ML-hybrid DFT (HSE06) predicts that O-site Bi (Bi$_{O}$) in cubic HfV$_{2}$O$_{7}$ (Pa$\bar{3}$) (remark: further charges may be stable) has a transition level above valence band (+1/0) of 3.22 eV.

ML-hybrid DFT (HSE06) gives Cl on O's site in TiZrO4 (P-1) (remark: further charges may be stable) a transition level above valence band (+1/0) of 3.90 eV.

ML-r²SCAN+rVV10 with HSE06 band edges predicts that Ge-site As (As$_{Ge}$) in Ba$_{2}$GeTe$_{2}$Se$_{2}$ (P2$_{1}$/m) (remark: further charges may be stable) has a transition level above valence band (+1/0) of 0.61 eV.

ML-r²SCAN with HSE06 band edges predicts that O-site Cl (Cl$_{O}$) in Sr$_{5}$Gd$_{4}$YRhO$_{14}$ (C2/m) (remark: further charges may be stable) has a transition level above valence band (+1/0) of 2.53 eV.

ML-hybrid DFT (HSE06) predicts that the H interstitial (H$_{i}$) in Ba$_{2}$Nb$_{2}$O$_{7}$ (Cmc2$_{1}$) (remark: further charges may be stable) has a transition level above valence band (+1/0) of 3.78 eV.

ML-hybrid DFT (HSE06) gives interstitial Zn (Zn$_{i}$) in Cd$_{4}$ZnTe$_{5}$ (I$\bar{4}$) (remark: further charges may be stable) a transition level above valence band (+1/0) of 1.45 eV.

ML-PBE0 gives Hf-site Ta (Ta$_{Hf}$) in CdHfO$_{3}$ (R3c) (remark: further charges may be stable) a transition level above valence band (+1/0) of 4.61 eV.

ML-r²SCAN with HSE06 band edges predicts that S vacancy in Tb2S3 (P-1) (remark: further charges may be stable; 4f levels left out) has a transition level above valence band (+1/0) of 2.52 eV.

ML-hybrid DFT (HSE06) predicts that Sn-site Sb (Sb$_{Sn}$) in CdSnAsP (Cc) (remark: further charges may be stable) has a transition level above valence band (+1/0) of 0.76 eV.

ML-DD-RSH-CAM predicts that Zn-site Al (Al$_{Zn}$) in Mg$_{2}$ZnSeS$_{2}$ (Cmc2$_{1}$) (remark: further charges may be stable) has a transition level above valence band (+1/0) of 4.51 eV.

ML-hybrid DFT (HSE06) gives Cs-site Ba (Ba$_{Cs}$) in CsCaH$_{3}$ (Pm$\bar{3}$m) (remark: further charges may be stable) a transition level above valence band (+1/0) of 4.02 eV.

ML-r²SCAN+rVV10 with HSE06 band edges gives Cd-site In (In$_{Cd}$) in CdSnP$_{2}$ (I$\bar{4}$2d) (remark: further charges may be stable) a transition level above valence band (+1/0) of 1.18 eV.

ML-r²SCAN+rVV10 with HSE06 band edges predicts that Se-site As (As$_{Se}$) in Zn$_{2}$P$_{2}$Se$_{6}$ (R$\bar{3}$) (remark: further charges may be stable) has a transition level above valence band (+1/0) of 0.32 eV.

ML-r²SCAN+rVV10 with HSE06 band edges gives S on Na's site in Na2S2 (P63/mmc) (remark: further charges may be stable) a transition level above valence band (+1/0) of 0.58 eV.

ML-hybrid DFT (HSE06) predicts that a vacancy on the Sc sublattice (V$_{Sc}$) in CaSc$_{2}$ZrO$_{6}$ (R3) (remark: further charges may be stable) has a transition level above valence band (+1/0) of 1.26 eV.

ML-hybrid DFT (HSE06) gives Sr-site Fe (Fe$_{Sr}$) in SrCa$_{3}$Ge$_{2}$ (Pmc2$_{1}$) (remark: further charges may be stable) a transition level above valence band (+1/0) of 0.08 eV.